Neural-network predictions for known or invented materials (not simulated directly):

According to ML-r2SCAN meta-GGA, glassy 72.6HfO2-24.2La2O3-3.2Ga2O3 (mol%) (remark: a learned potential made the glass) has a dielectric constant κ (static) of 21. At the ML-r2SCAN meta-GGA level, glassy 37.9Y2O3-48.5MgO-13.6P2O5 (mol%) (remark: a learned potential made the glass) shows a dielectric constant κ (static) of 13. At the ML-r2SCAN meta-GGA level, amorphous Hf49Al41Y10 oxide (remark: a learned potential made the glass) shows a dielectric constant κ (static) of 15. At the ML-r2SCAN meta-GGA level, amorphous Pd66Mg34 oxide (remark: a learned potential made the glass) shows a dielectric constant κ (static) of 14. At the ML-r2SCAN meta-GGA level, amorphous Al77Ge23 oxide (remark: a learned potential made the glass) shows a dielectric constant κ (static) of 9. According to ML-r2SCAN meta-GGA, glassy 91La2O3-9Al2O3 (mol%) (remark: a learned potential made the glass) has a dielectric constant κ (static) of 26. At the ML-r2SCAN meta-GGA level, glassy 64.2HfO2-32.1MgO-3.6Sc2O3 (mol%) (remark: a learned potential made the glass) shows a dielectric constant κ (static) of 17. At the ML-r2SCAN meta-GGA level, glassy 61.1HfO2-25Sc2O3-13.9B2O3 (mol%) (remark: a learned potential made the glass) shows a dielectric constant κ (static) of 17. At the ML-r2SCAN meta-GGA level, glassy 59.3ZrO2-16.3Bi2O3-12.8HfO2-11.6TeO2 (mol%) (remark: a learned potential made the glass) shows a dielectric constant κ (static) of 23. At the ML-r2SCAN meta-GGA level, amorphous Si49Hf38La13 oxynitride with 10% N (remark: a learned potential made the glass) shows a dielectric constant κ (static) of 12. At the ML-r2SCAN meta-GGA level, glassy 73.9Ta2O5-26.1ZnO (mol%) (remark: a learned potential made the glass) shows a dielectric constant κ (static) of 19. At the ML-r2SCAN meta-GGA level, glassy 42.9La2O3-57.1BaO (mol%) (remark: a learned potential made the glass) shows a dielectric constant κ (static) of 21. At the ML-r2SCAN meta-GGA level, glassy 72SiO2-28WO3 (mol%) (remark: a learned potential made the glass) shows a dielectric constant κ (static) of 5.2. According to ML-r2SCAN meta-GGA, glassy Ga26Te46S28 (remark: a learned potential made the glass) has a dielectric constant κ (static) of 20. At the ML-r2SCAN meta-GGA level, glassy Ge43Te53Se4 (remark: a learned potential made the glass) shows a dielectric constant κ (static) of 30. According to ML-r2SCAN meta-GGA, amorphous Si78Sr22 oxynitride with 50% N (remark: a learned potential made the glass) has a dielectric constant κ (static) of 9. According to ML-r2SCAN meta-GGA, amorphous Ga74Al18In8 oxide (remark: a learned potential made the glass) has a dielectric constant κ (static) of 11. At the ML-r2SCAN meta-GGA level, amorphous Nb96Cr4 oxide (remark: a learned potential made the glass) shows a dielectric constant κ (static) of 24. At the ML-r2SCAN meta-GGA level, glassy Si22In53Se25 (remark: a learned potential made the glass) shows a dielectric constant κ (static) of 25. According to ML-r2SCAN meta-GGA, glassy 46SnO2-39.1BaO-14.9In2O3 (mol%) (remark: a learned potential made the glass) has a dielectric constant κ (static) of 14. At the ML-r2SCAN meta-GGA level, glassy 73.4SiO2-13.3La2O3-13.3Nb2O5 (mol%) (remark: a learned potential made the glass) shows a dielectric constant κ (static) of 10. At the ML-r2SCAN meta-GGA level, glassy 69.4La2O3-10.8Ta2O5-19.8HfO2 (mol%) (remark: a learned potential made the glass) shows a dielectric constant κ (static) of 25. At the ML-r2SCAN meta-GGA level, amorphous B39Si37Ba24 oxynitride with 48% N (remark: a learned potential made the glass) shows a dielectric constant κ (static) of 9. At the ML-r2SCAN meta-GGA level, amorphous Si44B39Mg9Ge8 oxide (remark: a learned potential made the glass) shows a dielectric constant κ (static) of 4.3.